Rough figures, taken from calculations and perturbed at random.

The table lists the approximate r²SCAN (Ansatz, on a learned potential's structure, mesh ang: 24, spin orbit: True) segregation energy per defect for the Si-doped W Σ3(112) GB (substitution at the compact site) as -0.80 eV.
In this work, the binding energy (positive if they attract) (Fermi level at mid-gap) for substitutional P paired with substitutional P in diamond-cubic Ge (Fd$\bar{3}$m, #227) at the approximate DFT-HSE06 level is -0.74 eV.
In the approximate DFT-HSE06 description of In migration by the interstitial mechanism in GaN (P63mc, wurtzite, charge +3) (remark: In r2SCAN a form with the displaced host atom further from the guest, or the host further rearranged, lies up to 0.3 eV below the lowest compact form), the migration barrier (within the (0 0 1) plane) is 1.12 eV.
The free energy of segregation to grain boundaries obtained with approximate DFT-r2SCAN for Ag with As in solid solution (400 K) is about -0.50 eV.
The approximate DFT-r2SCAN prediction for the free energy of segregation to grain boundaries of Li in Pd at 800 K is about 0.1 eV.
What does approximate DFT-HSE06 give for the migration barrier (in all three dimensions) of diffusion of interstitial Ta in GaP (F$\bar{4}$3m, #216, zinc-blende, neutral charge state, unpaired electrons: 1) (remark: The search reached its limit of time before it had tried every likely hop, so a lower path is likelier than usual; If the spin changes on the way, to 3 unpaired electrons, the barrier in r2SCAN could be as low as 1.66 eV; If the spin changes on the way, to 3 unpaired electrons, the barrier in HSE06 could be as low as 1.70 eV)? about 1.97 eV.
Turning to Ge migration by the vacancy mechanism in Ru (P63/mmc, hcp, on Ru's site, paired with a vacancy of Ru), the approximate DFT-r2SCAN activation energy of diffusion amounts to about 4.6 eV.
What does approximate DFT-HSE06 give for the metastable transition level above valence band (-1/-2) of the Si vacancy in hafnon (HfSiO$_4$) (remark: v_Si can rearrange into a lower defect)? 3.09 eV.
